Surrogate-model predictions for materials that may not exist (not first-principles results):

Calculations on K6MoAs4 (space group P21/c) with ML-r²SCAN+rVV10 shifted to the HSE06 gap yield an onset of direct absorption at 1 per μm of 1.3 eV.
With ML-DFT (r2SCAN), we obtain for BaCu4In6 (space group P-6m2) an interband ε2 (0.5 eV) of 115.
Calculations on Y₂Zn₃Ga (space group #69) with ML-DFT (r2SCAN) yield a reflectance (450 nm) of 36 %.
Calculations on a film of MnF₂(101) on rhombohedral MoS₂(0001) with ML-r²SCAN+rVV10 yield an interface dipole of 0.1 eV.